Machine-learning estimates, not calculations

Compound, Symmetry, System, Method, Migration barrier [eV]
cadmium telluride, -, "S(i) migration, 2- charge state", ML-estimated HSE06, 1.09
gallium antimonide, -, "V(Ga)-mediated Sr(Ga) diffusion, 2+ charge state", surrogate r2SCAN, 1.94
yttrium fluoride, "Pnma, No. 62", "Cu(i) migration, orthorhombic, 1+ charge state", ML-predicted r2SCAN, 1.08
CoSi2, Fm-3m, "Pd migration by the vacancy mechanism, fluorite-type, on Si's site, paired with a vacancy of Si", ML-predicted r2SCAN, 1.81
tin dioxide, "P4_2/mnm, No. 136", "Mo(i) migration, rutile, 4+ charge state", estimated r2SCAN, 1.37
La2O3, P-3m1, "vanadium migration by the interstitial mechanism, hexagonal, charge +1", estimated r2SCAN, 1.34
alumina, "C2/m, No. 12", "V(Al)-mediated K(Al) diffusion, θ-phase, 5- charge state", ML-predicted HSE06, 2.83
calcium fluoride, "Fm-3m, No. 225", "Ga(i) migration, fluorite-type, 1+ charge state", ML-estimated HSE06, 1.07